Estimates, from a fitted model

Columns: ML-estimated fusion temperature [K]; ML-estimated highest Raman-active frequency [cm-1]
YbSbS4 = 1129, 390
Cs2Ge(SbS3)2 = 848, 401
K₂AlClO₅ = 904, 969
Pd3F = 1314, 286
Y₂Pd = 1339, 162
Mn₂AgBr₅ = 751, 200
LiHoInP₃O₁₁ = 1492, 1193
Li₁₈Mg₃PbIBr₂₅ = 767, 263
LiGdF₄ = 1156, 464
KNdO₂ = 2120, 429
Na₂Se₅ = 575, 253
Ag3BiS3 = 840, 306
Pd₀.₈₇₄₂Pt₀.₀₅₅₈Ta = 2008, 221
GdSn₄ (P4/mbm) = 1007, 162
YbNiC₂ = 1697, 1117
S₅Ir₃ = 1686, 460
Al₅Ge₃ = 835, 316
K₃Ga₂O₂F₅ = 1186, 675
LaFe2 = 1260, 236
Dy₄Al₁₂Rh = 1599, 355
Ca5Al4 = 1080, 312
Na₈PbO₆ = 1230, 469
Zn₁₁Cu = 781, 220
Rb₉Eu₃RuBr₂₁ = 811, 209